Machine-learning estimates, not calculations

When P in interstitial configuration [+5] in rock-salt MgO is calculated with estimated r2SCAN, the migration barrier is 3.22 eV. We ran ML-r2SCAN on Ru on interstitial sites in charge state 0 in Si2N2O (Cmc21) (orthorhombic) and found that its hopping barrier for long-range diffusion is 0.7 eV. When vanadium interstitial migration in monoclinic ZrO<sub>2</sub> (1+ charge state) is calculated with ML-predicted DFT-r2SCAN, the migration barrier is 2.65 eV. We ran surrogate r2SCAN on vacancy-mediated C_Si (V_Si partner) in CoSi2 (fluorite-type) and found that its migration energy is 1.84 eV. We ran surrogate HSE06 on the interstitial Mn atom in the +2 charge state in Sc2O3 (bixbyite) and found that its hopping barrier for long-range diffusion is 0.99 eV. We ran estimated r2SCAN on Ba(i)(+2) in HfSiO4 (I41/amd) (zircon-type) and found that its long-range migration barrier is 0.7 eV. When Cl substituting O and migrating via a O vacancy carrying total charge +1 in bixbyite Y2O3 is calculated with surrogate HSE06, the migration enthalpy is 2.88 eV. We ran surrogate r2SCAN on Ru_int in charge state +4 in GaN (wurtzite) and found that its migration barrier is 2.14 eV. When C-site Re with an adjacent C vacancy in charge state 0 in C (Fd-3m) (diamond-cubic) is calculated with estimated r2SCAN, the migration barrier is 8.25 eV. When Se on the O site paired with a O vacancy [0] in wurtzite ZnO is calculated with surrogate r2SCAN, the migration barrier is 2.82 eV. When the Zr interstitial in the +4 charge state in GaAs (F-43m) (zinc-blende) is calculated with ML-estimated HSE06, the energy barrier for diffusion (excluding formation) is 2.28 eV. When Pd_N with a neighbouring V_N in TaN (P-6m2) (WC-type) is calculated with estimated r2SCAN, the long-range migration barrier is 4.9 eV. We ran ML-predicted r2SCAN on W in interstitial configuration in charge state 0 in SiC (F-43m) (3C) and found that its migration energy is 2.13 eV. When Sb_int^-1 in CaF2 (Fm-3m) (fluorite-type) is calculated with ML-estimated r2SCAN, the rate-limiting migration barrier is 0.71 eV. We ran ML-estimated r2SCAN on Ca migration by the interstitial mechanism in GaSb (F-43m) (zinc-blende, charge +2) and found that its activation energy for migration is 1.27 eV. We ran ML-predicted r2SCAN on the +3 state of O-site I with an adjacent O vacancy in Al2O3 (R-3c) (corundum) and found that its migration barrier is 2.86 eV.